{"compound": "Ca2Y6S9", "space_group": "P-31m", "method": "ML-r2SCAN+rVV10", "formation enthalpy [eV/atom]": -2.4}
{"compound": "Cr₃NiAs₄", "space_group": "No. 10", "method": "ML-r²SCAN", "formation enthalpy [eV/atom]": -0.4}
{"compound": "Ba₀.₄₁Zr₀.₃₃La₀.₂₆O₁.₃₃₂N₀.₀₈₅ glass", "method": "ML-r2SCAN with HSE06's shift", "remark": "a learned potential made the glass; this method failed a lab check", "estimated Tauc gap [eV]": 4.0}
{"compound": "TaB on a BP(110) substrate", "method": "ML-r2SCAN with HSE06 band edges", "remark": "this method failed a lab check", "Schottky barrier to the conduction band [eV]": 1.3}
{"compound": "GaAl2Sb3", "space_group": "Imm2", "system": "(010) surface", "method": "ML-r2SCAN+rVV10", "surface formation energy [J m-2]": 0.7}
{"compound": "Hf₆InN₉", "space_group": "No. 8", "system": "vanadium-on-indium substitution", "method": "ML-HSE06", "remark": "further charges may be stable", "(+/0) donor level above the valence band [eV]": 1.5}
{"compound": "TiPtGe", "space_group": "F-43m", "method": "ML-r²SCAN", "shear modulus μ [GPa]": 69}
{"compound": "ZnGaAsS", "space_group": "No. 160", "system": "antisite gallium on the zinc sublattice", "method": "ML-r2SCAN with HSE06 band edges", "remark": "further charges may be stable", "(+/0) donor level above the valence band [eV]": 1.8}
{"compound": "tetragonal CuAlSe₂(110) contacted by tetragonal TiAlN₂(001) [rock salt (100)]", "method": "ML-r2SCAN+rVV10 with HSE06 band edges", "remark": "this method failed a lab check", "Schottky barrier to the conduction band [eV]": 0.8}
{"compound": "Np3Sb2AsO15", "space_group": "P1", "method": "ML-r²SCAN", "hole effective mass m_h* [mₑ]": 7}
{"compound": "InMgSbO", "space_group": "No. 129", "method": "ML-r²SCAN", "estimated band gap [eV]": 0.0}
{"compound": "Rb₆NiSn₂O₈", "space_group": "No. 1", "method": "ML-HSE06", "estimated band gap [eV]": 3.3}
{"compound": "(GeO₂)₀.₄₁₁(TiO₂)₀.₄₁₁(Bi₂O₃)₀.₀₈₁(SiO₂)₀.₀₉₇ glass", "method": "ML-r²SCAN", "remark": "a learned potential made the glass", "low-frequency dielectric constant": 14}
{"compound": "In3CrCl6", "space_group": "R-3c", "method": "ML-r2SCAN+rVV10", "estimated band gap [eV]": 1.4}
{"compound": "RaUZn₃O₇", "space_group": "No. 12", "method": "ML-r²SCAN", "hole effective mass m_h* [mₑ]": 2.4}
{"compound": "Zn(0001)/single-layer WSe₂ contact", "method": "ML-r2SCAN+rVV10 with HSE06 band edges", "remark": "this method failed a lab check", "Schottky barrier to the conduction band [eV]": 0.7}